Estimated by a model fitted to DFT

ML-r2SCAN+rVV10 run on Fm-3m Ni(110) on P6/mmm LaCu2(10-11) finished: separation work = 3.39 J/m2
ML-r2SCAN+rVV10 run on YH2(111) deposited on Cu3PSe4(010) (remark: this method failed a lab check: work of separation) finished: separation work = 2.02 J/m2